Wherever a method is named below, the value is a machine-learned estimate of what it would give, not a calculation or measurement. Some random noise has been added.

System: the S2B2V complex in diamond-cubic Ge (Fd-3m); functional: ML-estimated hybrid DFT (HSE06); total association energy (energy released when the vacancy and all dopants come together, all species neutral): 4.97 eV.
The ML-estimated hybrid DFT (HSE06) total binding energy (fully separated minus clustered, neutral charge states throughout) for a vacancy whose nearest neighbours include two Ga and one Zn in diamond cubic silicon is 4.7 eV.
In this work, the binding energy (positive if they attract) (between neutral defects) for Cu on Ge's site next to H on Ge's site in diamond-cubic Ge (Fd-3m) at the ML-estimated hybrid DFT (HSE06) level is 0.97 eV.
ML-estimated hybrid DFT (HSE06) binding energy (positive if they attract) (between neutral defects) for a complex of interstitial Li and S at a substitutional site in Si: 0.2 eV.
Result for Ba on Ge's site next to interstitial Cr in diamond-cubic Ge (Fd-3m), ML-estimated hybrid DFT (HSE06) level, E_bind for neutral defects (positive = bound): about 2.0 eV.
